Approximate values: calculated results with some random noise added.

Next is Mo0.5W0.5Se2 on SnS2, where approximate r2SCAN+rVV10 with HSE06 band edges puts the conduction band offset of the top layer with respect to the bottom layer at 1.34 eV.
Approximate r2SCAN+rVV10 with HSE06 band edges puts the conduction band offset of the top layer with respect to the bottom layer for the 2D heterostructure ZrNI/Bi2Te2Se at 0.35 eV.
In approximate r2SCAN+rVV10 with HSE06 band edges, the conduction band offset of the top layer with respect to the bottom layer associated with the 2D heterostructure LaOCl/WSi2N4 is about 0.73 eV.
Entry for the 2D heterostructure LaOBr/WS2: approximate r2SCAN+rVV10 with HSE06 band edges conduction band offset of the top layer with respect to the bottom layer = 1.88 eV.
Within the approximate r2SCAN+rVV10 with HSE06 band edges approximation, the conduction band offset of the top layer with respect to the bottom layer for the 2D heterostructure HfSeS/Mo0.25W0.75Se2 takes the value -1.3 eV.
Approximate r2SCAN+rVV10 with HSE06 band edges predicts the conduction band offset of the top layer with respect to the bottom layer for ZrSeS on HfS3 to be 0.27 eV.
The approximate r2SCAN+rVV10 with HSE06 band edges prediction for the conduction band offset of the top layer with respect to the bottom layer of the 2D heterostructure SnS/Bi2Te2S is about 2.17 eV.
Our approximate r2SCAN+rVV10 with HSE06 band edges estimate of the conduction band offset of the top layer with respect to the bottom layer for the 2D heterostructure WSe2/BiTeI is 1.32 eV.
Our approximate r2SCAN+rVV10 with HSE06 band edges estimate of the conduction band offset of the top layer with respect to the bottom layer for the 2D heterostructure ZrNCl/Mo0.25W0.75Te2 (remark: unreliable, as it has next to no gap) is about -1.17 eV.
Result for the 2D heterostructure ZrSe2/PtS2, approximate r2SCAN+rVV10 with HSE06 band edges level, conduction band offset of the top layer with respect to the bottom layer: -0.91 eV.
The predicted conduction band offset of the top layer with respect to the bottom layer for SbI3 on PbFI, using approximate r2SCAN+rVV10 with HSE06 band edges, is about -0.43 eV.
Note that the approximate r2SCAN+rVV10 with HSE06 band edges conduction band offset of the top layer with respect to the bottom layer for the 2D heterostructure PtSe2/Bi2Te2Se is about 0.93 eV.
